# Learned estimates of DFT results for materials that may not exist

ML-r²SCAN+rVV10 predicts that the PdTe2–BiOBr monolayer interface has an unrelaxed separation energy per unit area of 0.22 J/m².
ML-r²SCAN+rVV10 gives the TiS2–phosphorene monolayer interface an unrelaxed separation energy per unit area of 0.31 J/m².
ML-r²SCAN+rVV10 predicts that the TiSe2–MoS2 monolayer interface has an unrelaxed separation energy per unit area of 0.28 J/m².
ML-r²SCAN+rVV10 gives monolayer PtS2 on Pd(100) an unrelaxed separation energy per unit area of 1.88 J/m².
ML-r²SCAN+rVV10 gives the Al (110)–TiS3 monolayer interface an unrelaxed separation energy per unit area of 2.09 J/m².
ML-r²SCAN+rVV10 gives monolayer BiOI on TaC(100) an unrelaxed separation energy per unit area of 0.48 J/m².
ML-r²SCAN+rVV10 predicts that the As (01-12)–SnS monolayer interface has an unrelaxed separation energy per unit area of 0.41 J/m².
ML-r²SCAN+rVV10 gives monolayer phosphorene on VTe2 an unrelaxed separation energy per unit area of 0.30 J/m².